R-3m KNdS2(0001) on Pmn21 Cu3AsS4(110) by ML-r2SCAN+rVV10 with HSE06 band edges (remark: 4f levels left out) → valence offset (film less substrate) 0.5 eV
Ta₂N(0001) [P3̄1m]/BaF₂(111) [Fm3̄m] by ML-r2SCAN+rVV10 (remark: this method failed a lab check) → work of separation 0.9 J/m²
tetragonal Ge₄La₃N₁₁Si₂ (P4bm), neutral lanthanum vacancy defect (VLa), in the lanthanum-rich limit by ML-DFT (r2SCAN) → formation energy 9.8 eV
glassy B₂₉.₉Li₇.₆Si₄.₆O₅₇.₉ by ML-DFT (r2SCAN) (remark: a learned potential made the glass) → static dielectric constant 4.5
orthorhombic GePt₂Zn(001) surface (Fmmm) by ML-DFT (r2SCAN) → work function 4.6 eV
monoclinic Ca₅O₆Zn (C2/m), hydrogen in an interstitial position (Hᵢ), optimal growth conditions for forming the defect by ML-r2SCAN with HSE06 band edges (remark: further charges may be stable) → formation energy with Fermi level in mid gap 0.8 eV
ZrO₂(100) (polar orthorhombic hafnia type)/Sn(100) interface by ML-r2SCAN+rVV10 with HSE06 band edges → electron barrier 1.3 eV
SrZrO₃/LaAl₀.₅Sc₀.₅O₃, pseudomorphic on KNbO₃(001) by an ML model of a dielectric-dependent hybrid+SOC (remark: this method failed a lab check) → hole barrier from the first layer into the second -0.5 eV
CeTi2O6 (Pnma) by ML-hybrid DFT (HSE06) → estimated band gap 3.5 eV
monoclinic CaO₅Ti₂ (C2), migration of the calcium vacancy, ion charge: 2, path: the easiest by ML-HSE06 on a learned potential's paths → migration barrier 2.0 eV
triclinic CrNO₅Ti₂V (P1) by ML-r2SCAN+rVV10 (remark: without LO-TO splitting) → highest zone-center phonon 708 cm⁻¹
cubic PrZn₂ (Fd3̄m) by ML-DFT (r2SCAN) → shear modulus 26 GPa
rhombohedral CuO₅Sr₄ (R3̄m), temperature: 300 by ML-DFT (r2SCAN) → mean lattice thermal conductivity with one isotope of each element at 300 K by the Boltzmann equation in r2SCAN 3.2 W/(m K)
amorphous Si91Zr9 oxynitride with 50% N by ML-r2SCAN+rVV10 (remark: a learned potential made the glass) → Young's modulus 157 GPa
triclinic InN₆Ta₃(100) surface (P1̄), from the bulk band edges by ML-DFT (r2SCAN) → ionization energy 5.7 eV
orthorhombic AuBa₃(100) surface (Pnma) by ML-DFT (r2SCAN) → surface energy 0.4 J/m²
tetragonal NaPrS₂(112) surface (P4/mmm) by ML-r2SCAN+rVV10 (remark: 4f levels left out) → ionization energy 5.0 eV
rhombohedral AcSi₂Y₃Zn₃ (R3m) by ML-DFT-PBEsol → bulk modulus 69 GPa
orthorhombic Al₂In₃Pd (Cmmm) by ML-DFT (r2SCAN) → estimated band gap 0.0 eV
NiGa/CdSe(0001̄) interface by ML-DFT (r2SCAN) → interface energy 0.9 J/m²
monoclinic BaCa₃O₁₂Zr₄ (Pm) by ML-DFT (r2SCAN) → mean lattice thermal conductivity with one isotope of each element at 300 K by the Boltzmann equation in r2SCAN 2.8 W/(m K)
amorphous La50Y20Hf15Zr15 oxide by ML-r2SCAN+rVV10 (remark: a learned potential made the glass) → Young's modulus 100 GPa
LaZn4 on diamond(110) by ML-r2SCAN with HSE06 band edges (remark: this method failed a lab check) → electron barrier 4.1 eV
rhombohedral manganese fluosilicate (MnSiF₆) (R3̄), Si/Mn site exchange, charge: 0 by ML-r2SCAN+U → energy to exchange two nearby atoms 4.3 eV
La3Si2 (P4/mbm), (001) surface by ML-DFT (r2SCAN) → surface energy 1.0 J/m²
TiZrO4 (I41/a), (114) surface, from the bulk band edges by ML-hybrid DFT (HSE06) → ionization energy 8.5 eV
Sr₀.₅Ca₀.₅TiO₃/CaSnO₃, pseudomorphic on NaTaO₃(001) by an ML model of a dielectric-dependent hybrid+SOC (remark: this method failed a lab check) → hole barrier from the first layer into the second 1.0 eV
La3AlSe6 (Cmc21) by ML-DFT (r2SCAN) → electronic permittivity by r2SCAN 6.2
AlAs₀.₁₈₇₅Sb₀.₈₁₂₅/AlSb, pseudomorphic on InAs(001) by ML-HSE06+SOC (remark: this method failed a lab check) → electron barrier from the first layer into the second 0.1 eV
Zr2SnO (P63/mmc), O migration by the vacancy mechanism, path: the easiest by ML-r2SCAN on a learned potential's paths → migration barrier 1.9 eV
PbSn0.25Ti0.75O3/SrHfO3 on BaSn0.5Ti0.5O3(001) by an ML model of a dielectric-dependent hybrid+SOC (remark: this method failed a lab check) → hole barrier from the first layer into the second 1.3 eV
Cd₀.₇₅Mg₀.₂₅S₀.₈₇₅Se₀.₁₂₅/In₀.₂₅Al₀.₆₈₇₅Ga₀.₀₆₂₅P, pseudomorphic on Ge(110) by ML-HSE06+SOC (remark: this method failed a lab check) → hole barrier from the first layer into the second -0.8 eV